# Properties predicted by machine learning for possibly hypothetical materials (not simulated directly)

Sc3FeCCl3 (P21/m), (001) surface by ML-r²SCAN -> electron work function 4.13 eV
CaAu2F12 (Ia-3d) by ML-r2SCAN+rVV10 -> formation energy per atom -1.72 eV atom⁻¹
hexagonal ZnS(10-10) [4H polytype]/BaSnO3(100) stack by ML-r2SCAN+rVV10 with HSE06 band edges -> Ev(ZnS) - Ev(BaSnO3) 1.09 eV
ML GaTe/Mg(10-10) by ML-r2SCAN+rVV10 -> unrelaxed interfacial cleavage energy 0.32 J m-2
Zr (P6_3/mmc), dilute Ni impurity by ML-r²SCAN -> solution energy relative to the elemental solute 0.60 eV
Mg17Cr18TiO36 (C2/m) by ML-r2SCAN+U -> formation energy per atom -2.46 eV atom⁻¹
HfWO4 (P-1) by ML-r²SCAN -> shear modulus 100 GPa
PdAgAu6 (131) (Cmmm) by an ML model of the study of adsorption in HSE06 (starting from r2SCAN's structures) -> HSE06 adsorption energy of CO -1.08 eV
Ti3Rh5 on β-Ga2O3(-201) by ML-r2SCAN with HSE06 band edges (remark: this method failed a lab check) -> n-type barrier height 0.04 eV
TiSb2 (C2/m), (201) surface by ML-r2SCAN+rVV10 -> electron work function 4.66 eV
Sc3InSe6 (Pnnm), (100) surface by ML-r²SCAN -> E_vac − E_VBM 5.88 eV
Ta2O5 (C2) by ML-r²SCAN -> hole eff. mass 2.34 m_e